Estimates for ideal, clean interfaces

Q: What does ML-r²SCAN+rVV10 give for NaCl-type NdSb(100) deposited on tetragonal AlGaAs2(001) [zincblende (100)] (remark: this method failed a lab check: work of separation)?
A: The work of separation is 0.89 J/m².

Q: What does ML-r²SCAN+rVV10 give for P63/m Nb3S4(11-20) on P-6m2 GaSe(0001) (remark: this method failed a lab check: work of separation)?
A: The work of separation is 0.24 J/m².

Task: estimate the ML-r²SCAN+rVV10 result for Fm-3m VN(100) on P63/mmc MgMoN2(0001) (remark: this method failed a lab check: work of separation).
Answer: work of separation 1.89 J/m²

Q: What does ML-r²SCAN+rVV10 give for tetragonal PbClF(001) deposited on hexagonal InGaO3(11-20)?
A: The work of separation is 0.88 J/m².

Q: What does ML-r²SCAN+rVV10 give for hexagonal NbB2(0001) deposited on C49 ZrSi2(010)?
A: The work of separation is 5.45 J/m².

Task: estimate the ML-r²SCAN+rVV10 result for the TiAl(101)/TaSi2(11−21) interface (remark: this method has passed no lab check, and failed one on pairs that react).
Answer: work of separation 3.58 J/m²

Task: estimate the ML-r²SCAN+rVV10 result for cubic LaRh2(111) deposited on D8m V5Si3(110).
Answer: work of separation 3.16 J/m²

Q: What does ML-r²SCAN+rVV10 give for α-Pt2Si(100) deposited on cubic Ba2MgWO6(110) (remark: this method failed a lab check: work of separation)?
A: The work of separation is 1.37 J/m².